Estimates, from a fitted model

Columns: ML-estimated C12 [GPa]; ML-estimated highest optical phonon frequency [cm⁻¹]; ML-estimated thermal conductivity [W/(cm K)]; ML-estimated melting point [kelvin]
Ta3Rh4, 200 260 0.098 2015
B2ErOPt2, 150 900 0.137 1901
Ni3Y10, 38 170 0.0129 1154
ordered Cs0.5Rb0.5Br, 7.4 90 0.0093 889
AlF4Li (#88), 42 670 0.060 892
VGaO4, 90 990 0.0386 1305
BiCr3O12Yb4, 110 680 0.0311 2113
SiZr3, 80 330 0.066 2060